{"formula": "MgO (110) (rock salt structure) covered by CuPd (110)", "xc": "ML-r2SCAN+rVV10 with HSE06 band edges", "Schottky barrier to the conduction band [eV]": 3.47}
{"formula": "Al3Sc(111) on HfO2(100) (polar orthorhombic hafnia structure)", "xc": "ML-r2SCAN+rVV10 with HSE06 band edges", "Schottky barrier to the conduction band [eV]": 1.63}
{"formula": "ZrSiO4 (100) (zircon structure) covered by Ce (001)", "xc": "ML-r2SCAN+rVV10 with HSE06 band edges", "Schottky barrier to the conduction band [eV]": 1.34}
{"formula": "Cu3Au(111) on Mg2SiO4(100) (olivine structure)", "xc": "ML-r2SCAN+rVV10 with HSE06 band edges", "Schottky barrier to the conduction band [eV]": 3.68}
{"formula": "CaZrO3 (001) (orthorhombic perovskite structure) covered by Ni (001)", "xc": "ML-r2SCAN+rVV10 with HSE06 band edges", "Schottky barrier to the conduction band [eV]": 1.85}
{"formula": "Pd(001) on ThO2(110) (fluorite structure)", "xc": "ML-r2SCAN+rVV10 with HSE06 band edges", "Schottky barrier to the conduction band [eV]": 3.66}
{"formula": "SiO2 (0001) (quartz structure) covered by CuAu (101)", "xc": "ML-r2SCAN+rVV10 with HSE06 band edges", "Schottky barrier to the conduction band [eV]": 2.75}
{"formula": "Si3N4 (10−10) (β-silicon nitride structure) covered by Ir (111)", "xc": "ML-r2SCAN+rVV10 with HSE06 band edges", "Schottky barrier to the conduction band [eV]": 3.98}